Rough figures, taken from calculations and perturbed at random

According to approximate HSE, Ge on Al's site next to N on O's site in α-Al2O3 (R-3c) has an E(+/0) - E_VBM of 1.07 eV.
According to approximate HSE, Br_i migration in polar orthorhombic HfO2 (#29) (1+ charge state) has an E_m along [1 0 0] of 1.18 eV.
According to approximate HSE, Co_i migration in β-Ga2O3 (#12) (3+ charge state) (remark: r2SCAN's barrier changed by -0.31 eV from the smaller supercell to the larger, so it may not be converged in the cell's size; At the highest saddle the closed shell isn't the lowest electronic state; If the spin changes on the way, to 4 unpaired electrons, the barrier in r2SCAN in the smaller cell could be as low as 1.05 eV; In r2SCAN, in the smaller cell, this record's own spin lies at only 0.96 eV at the highest saddle of the path with 4 unpaired electrons; If the spin changes on the way, to 2 unpaired electrons, the barrier in r2SCAN could be as low as 0.83 eV; If the spin changes on the way, to 2 unpaired electrons, the barrier in HSE06 could be as low as 0.78 eV; In r2SCAN, in the smaller cell, this record's own spin lies at only 0.80 eV at the highest saddle of the path with 2 unpaired electrons) has an E_m along [0 1 0] of 1.76 eV.